Estimated by a model fitted to DFT

crystal  symmetry  system  method  remark  result
GaN  -  lithium–nitrogen complex (Li_i–N_i)  ML-predicted HSE06  -  binding energy (positive if they attract) (Fermi level at the conduction band's bottom) 1.4 eV
baddeleyite (ZrO2)  -  silver–tungsten complex (Ag_Zr–W_Zr)  estimated HSE06  -  binding energy (positive if they attract) (Ag_Zr(0) + W_Zr(+2) → Ag_Zr–W_Zr(+2)) 0.36 eV
cubic Y2O3  -  sulfur–zinc complex (S_O–Zn_Y)  estimated HSE06  -  binding energy (positive if they attract) (S_O(+4) + Zn_Y(+1) → S_O–Zn_Y(+5)) 2.43 eV
monoclinic HfO2  -  lutetium–beryllium complex (Lu_Hf–Be_i)  ML-predicted HSE06  -  binding energy (positive if they attract) (Fermi level at the conduction band's bottom) -0.19 eV
Si  -  nitrogen–chromium complex (N_Si–Cr_i)  ML-HSE06  shallow levels aren't counted  transition level above valence band (+1/0) 0.23 eV
3C-SiC  -  vacancy–fluorine complex (V_Si–F_i)  ML-predicted HSE06  -  binding energy (positive if they attract) (v_Si(0) + F_i(-1) → v_Si–F_i(-1)) 2.61 eV
InGaZnO4  P2/m  germanium–silicon complex (Ge_Zn–Si_O), ordered mixed crystal  ML-predicted HSE06  shallow levels aren't counted  transition level above valence band (+2/+1) 1.62 eV
α-Al2O3  R-3c  selenium–chlorine complex (Se_O–Cl_i)  surrogate HSE06  -  binding energy (positive if they attract) (Se_O(0) + Cl_i(-1) → Se_O–Cl_i(-1)) 0.54 eV